Machine-learning estimates, not calculations

estimated r2SCAN+rVV10 run on P63/mmc MgMoN2(10-12) on I-42d CdSnP2(100) finished: work of separation = 1.11 J/m²